Surrogate-model predictions

formula	functional	remark	work of separation W_sep [J/m2]
RbCl (100) grown on Cu2SiSe3 (010)	ML-predicted r²SCAN+rVV10	-	0.22
RuAl(110) on Ca-ended CaTiO3(010) (orthorhombic perovskite structure)	ML-predicted r²SCAN+rVV10	this method failed a lab check: a work of adhesion's change between two substrates	1.08
YP (100) grown on MgAl2O4 (100)	ML-predicted r²SCAN+rVV10	this method failed a lab check: work of separation	1.88
Zr3AlN (001) grown on ScSb (100)	ML-predicted r²SCAN+rVV10	-	2.06
AgIn5Se8 (001) grown on FeSe2 (101)	ML-predicted r²SCAN+rVV10	-	0.61
CdP2 (100) grown on GeSe (001)	ML-predicted r²SCAN+rVV10	-	0.46
Pd3S (001) grown on CoSi2 (111)	ML-predicted r²SCAN+rVV10	-	2.9
NaF (100) grown on GeAsSe (001)	ML-predicted r²SCAN+rVV10	-	0.22
cubic ZnS (110) grown on Sr2GeSe4 (010)	ML-predicted r²SCAN+rVV10	-	0.49
YPt2 (111) grown on KBr (110)	ML-predicted r²SCAN+rVV10	this method failed a lab check: work of separation	0.64
PdTe (10-10) grown on CuGaS2 (101)	ML-predicted r²SCAN+rVV10	this method failed a lab check: work of separation	0.62
Fm-3m PbS(100) on R-3m KTbS2(0001)	ML-predicted r²SCAN+rVV10	-	0.25
body-centered cubic W (100) grown on Ti2GaC (0001)	ML-predicted r²SCAN+rVV10	-	4.8
NbB (001) grown on BaMg2P2 (10-11)	ML-predicted r²SCAN+rVV10	this method failed a lab check: work of separation	1.99
Cmcm Pd3S(001) on Fm-3m TaC(100)	ML-predicted r²SCAN+rVV10	-	2.22
P-3m1 Co2AlSi2(01-11) on P-6m2 WC(10-11)	ML-predicted r²SCAN+rVV10	-	4.22
Ta (111) grown on hexagonal YSi2 (10-10)	ML-predicted r²SCAN+rVV10	-	4.06
Fm-3m LaS(100) on Fm-3m Cu(110)	ML-predicted r²SCAN+rVV10	-	1.69
Fm-3m HoS(100) on Cmc21 Bi2GeO5(110)	ML-predicted r²SCAN+rVV10	this method failed a lab check: work of separation	1.65
LaGa2 (10-12) grown on In4Te3 (010)	ML-predicted r²SCAN+rVV10	this method failed a lab check: work of separation	0.97
NiSi3P4 (102) grown on t-HfO2 (100)	ML-predicted r²SCAN+rVV10	-	1.73
RuO2 (100) grown on Nb5Si3 (110)	ML-predicted r²SCAN+rVV10	-	4.73
Mo (110) in contact with MnP-type NiSi (210)	ML-predicted r²SCAN+rVV10	this method has passed no lab check, and failed one on pairs that react	4.01
Cu (111) grown on LiRhO2 (10-14)	ML-predicted r²SCAN+rVV10	this method failed a lab check: work of separation	1.94
GaS (0001) grown on CaCrO4 (100)	ML-predicted r²SCAN+rVV10	-	0.3
P63/mcm Zr5Ge3(10-10) on Pa-3 SrN2O6(110)	ML-predicted r²SCAN+rVV10	this method failed a lab check: work of separation	3.97
I4/mmm TiAl3(001) on Fm-3m Th(100)	ML-predicted r²SCAN+rVV10	-	2.58
YGa2 (10-11) grown on B6As (01-12)	ML-predicted r²SCAN+rVV10	this method failed a lab check: work of separation	2.34
TaMoN (001) grown on NbC (100)	ML-predicted r²SCAN+rVV10	-	3.83
PtGe2 (010) grown on Ba2ZnO3 (001)	ML-predicted r²SCAN+rVV10	this method failed a lab check: work of separation	1.1
NiSi2 (110) grown on MgAg (110)	ML-predicted r²SCAN+rVV10	-	1.89
MgTi2O5 (001) grown on trigonal GeO2 (10-10)	ML-predicted r²SCAN+rVV10	-	2.36